Values estimated by a neural network for real and hypothetical materials.

Ir(001)/NaF(001) interface by ML-r2SCAN+rVV10 with HSE06 band edges -> n-type Schottky barrier 4.92 eV
Ni(111)/Li2SiO3(100) interface by ML-r2SCAN+rVV10 with HSE06 band edges -> n-type Schottky barrier 3.40 eV
Sn(100)/corundum-type Ga2O3(11−20) interface by ML-r2SCAN+rVV10 with HSE06 band edges -> n-type Schottky barrier 0.38 eV
Cu3Au(111)/La-terminated La2SiO5(010) interface by ML-r2SCAN+rVV10 with HSE06 band edges -> n-type Schottky barrier 2.67 eV